Estimates, from a fitted model

For each compound: ML-estimated heat conductivity [W/(m K)]; ML-estimated highest phonon frequency ω_max [cm⁻¹]; ML-estimated bulk modulus [GPa]; ML-estimated modulus of elasticity [GPa]; ML-estimated energy of formation [eV atom⁻¹]
Zn2Si0.9Ge0.1: 5.5 304 78 119 -0.06
NbTlO4: 2.66 812 156 118 -2.01
O3SnV7: 4.37 537 182 202 -1.24
orthorhombic SrSiSb2 (Pna21): 2.73 369 41.3 46.4 -0.51
Cd0.78Hg0.22Te: 1.31 156 39.7 38.7 -0.42
AgEuSe2: 0.97 165 56 56 -1.30
VAgP0.98Sb1.02S6: 0.95 542 32.8 41.0 -0.47
orthorhombic OsCl4 (Pbca): 2.70 446 13.7 21.2 -0.57
Y0.98Sc0.02VO4: 9.2 890 134 140 -3.20
Pb2SeO4: 1.01 747 37.2 39.7 -1.15
Bi2Te2PI5: 0.472 307 18.2 21.9 -0.28
TaMn2Al12 (C2/c): 8.1 408 116 186 -0.20
Sn2.4Pb0.6N4: 16.4 745 168 245 0.09
NaGaSe2: 1.62 262 30.9 36.8 -1.02
FeHo1.7Y0.3S4: 1.44 371 79 86 -1.81
Sr2Zn2O2TeS: 1.75 641 62 70 -1.96
LiY0.24Lu0.76F4: 3.80 505 85 91 -4.03
Ba8Re2Mo3O24: 1.41 955 67 76 -2.65
BaZrTe3: 0.53 210 42.2 50 -1.44
SrHo2Fe2As4: 1.66 266 71 100 -0.99
CeNSbS2: 1.45 609 58 77 -1.25
NbTe2Pb (P21/c): 5.5 216 47.8 54 -0.50
CsAgSe: 0.59 155 21.5 27.0 -0.83
LiZn0.97Hg0.03N: 8.7 531 119 212 -0.46
LaSb0.85Bi0.15Te: 7.7 168 61 82 -1.39
CdGeMo3P8: 4.71 493 133 187 -0.37
Si0.9C0.1: 31.0 673 110 178 0.00
Hg0.7Ga0.7P0.3S0.3: 1.44 382 46.1 60 -0.35
Lu0.3Nd0.7VO4 (I41/amd): 6.6 894 123 124 -3.15
HfCoSb0.9Ge0.1: 8.6 260 148 207 -0.68
RbYMo2O8: 2.61 940 51 58 -2.52
BrCl3: 1.06 463 7.0 11.4 -0.15